Estimated by a model fitted to DFT

estimated HSE06 predicts that a single Ga vacancy and the Ga vacancy side by side in wurtzite GaN has a binding energy (positive if they attract) (v_Ga(0) + v_Ga(+1) → v_Ga–v_Ga(+1)) of 1 eV.
surrogate HSE06 predicts that the B_Si-O_i pair in α-quartz SiO2 has a binding energy in the neutral charge state of 1.99 eV.
ML-estimated HSE06 predicts that the Sb_Si-Cu_i complex in 3C-SiC [F-43m] has a reaction energy gain for Sb_Si(+1) + Cu_i(+1) → Sb_Si–Cu_i(+2) of -0.43 eV.
surrogate HSE06 gives the Mo_Ga-H_i complex in beta-Ga2O3 [C2/m] a binding energy of the +1 complex of 0.1 eV.
ML-estimated HSE06 gives the N_O-Co_i complex in rutile GeO2 [P42/mnm] a pair binding energy at total charge +2 of 0.78 eV.
ML-estimated HSE06 predicts that Se on N's site next to a vacancy of Al in wurtzite AlN [P63mc] has a binding energy (positive if they attract) (Se_N(+1) + v_Al(-1) → Se_N–v_Al(0)) of 3.45 eV.
ML-estimated HSE06 predicts that substitutional F on the O site as a nearest neighbour of the K_i defect in monoclinic ZrO2 has a binding energy of the neutral pair of 0.43 eV.
surrogate HSE06 predicts that Be on the Ga site next to In at a Ga site in zinc-blende GaP has a Fermi-level-dependent binding energy at mid-gap of 0.05 eV.
estimated HSE06 gives the complex formed by titanium at the hafnium position and a vanadium interstitial in orthorhombic hafnium oxide [Pca2_1, No. 29] a pair binding energy for (Ti_Hf-vanadium_i)⁴⁻ from Ti_Hf²⁻ + vanadium_i²⁻ (energy cost of separating the pair) of -0.03 eV.
estimated HSE06 gives Ni on Ti's site next to a vacancy of Ti in anatase TiO2 a binding energy evaluated at the conduction band's bottom of -0.44 eV.
ML-HSE06 predicts that a complex of an In_Ge substitution and a F atom at an interstitial site in zinc-blende SiGe (an ordered alloy) has a binding energy, neutral complex from neutral partners of 1.31 eV.
surrogate HSE06 gives the 1NN complex of Si substituting for Ga with the Cd_In substitutional defect in InGaZnO4 [P2/m] (an ordered alloy) an energy lowering upon pairing, Cd_In(-1) + Si_Ga(+1) → Cd_In–Si_Ga(0) of 0.43 eV.
ML-predicted HSE06 gives the Cl_S-V_S pair in bulk 2H-WS2 a complex binding energy for total charge +1 of 0.06 eV.
ML-predicted HSE06 gives one P atom in place of a host Te atom adjacent to the O-on-Te substitution in zinc-blende CdTe a binding energy for O_Te(0) + P_Te(+1) → O_Te–P_Te(+1) of 0.25 eV.
ML-predicted HSE06 predicts that one W atom in place of a host Hf atom adjacent to one Ta atom in place of a host Zr atom in Hf0.5Zr0.5O2 in hafnia's polar orthorhombic form, with Hf and Zr in alternate (001) planes has a binding energy (attraction positive) for Ta_Zr(+1) + W_Hf(+2) → Ta_Zr–W_Hf(+3) of 0 eV.
surrogate HSE06 gives a nearest-neighbor pair of B at a Mg site and As substituting for O in MgO [Fm-3m] a binding energy (Fermi level at the valence band's top) of 1.82 eV.